According to ML-r²SCAN, Ca3Cr4Fe3Si9 in Amm2 has a heat of formation of -0.30 eV atom⁻¹.
At the ML-r²SCAN+rVV10 level, BiCuK2 in Cmcm shows an effective mass of holes of 2.23 m_0.
According to ML-r²SCAN, the Be3Zr–amorphous Al2O3 interface (remark: a learned potential made the glass) has a work per unit area to separate the interface without relaxation of 2.98 J/m2.
At the ML-r²SCAN+rVV10 level, a neutral O vacancy in Zn3TeSe2O4 in P21 (O-rich) shows an energy of formation of 2.67 eV.
According to ML-r²SCAN+rVV10, USnTe4 in Cmc21 has an estimated bandgap energy of 0.27 eV.
According to an ML model of a dielectric-dependent hybrid with spin–orbit coupling, BiAlO3/K0.5Ag0.5Ta0.5Nb0.5O3, (001) orientation, at the in-plane lattice constant of Na0.5Ag0.5SbO3 (remark: this method failed a lab check) has a conduction-band edge of the second layer above that of the first layer of -0.05 eV.
At the ML-r²SCAN+rVV10 level, a (010)-oriented surface of Cl3KPb in Cmcm shows a surface energy σ of 0.27 J/m2.
At the ML-r²SCAN level, Al2GeS in I-42d (at 300 K) shows a lattice contribution to thermal conductivity in the isotopically pure limit of 18.9 W/m·K.
At the ML-r²SCAN+rVV10 with HSE06 band edges level, a film of HfTe3(001) on MgPSe3(0001) (remark: this method failed a lab check) shows a Φ_Bn of 1.44 eV.
According to ML-r²SCAN+rVV10 with HSE06 band edges, a film of Ni(100) on HfS3(001) (remark: this method failed a lab check) has a Φ_Bn of 0.21 eV.
According to ML-r²SCAN, CoPd6Zn5 in P-1 has a free-carrier plasma frequency of 4.47 eV.
At the ML-r²SCAN level, a (01-12)-oriented surface of MoTi4Zr in P-3m1 shows an E_vac − E_F of 3.80 eV.